gallium orthotantalate (#30), tantalum–gallium anti-site defect pair, charge: 0 by ML-DFT-r2SCAN → energy to exchange two nearby atoms 0.6 eV
TiSn$_9$S$_{20}$ (#12), tin–titanium anti-site defect pair, charge: 0 by ML-DFT-r2SCAN → energy to exchange two nearby atoms 0.0 eV
Ga$_8$SbAs$_7$ (#216), arsenic–antimony anti-site defect pair, charge: 0 by ML-DFT-r2SCAN → energy to exchange two nearby atoms -0.3 eV
Mo$_9$Ge (#123), molybdenum–germanium anti-site defect pair, charge: 0 by ML-DFT-r2SCAN → energy to exchange two nearby atoms 0.4 eV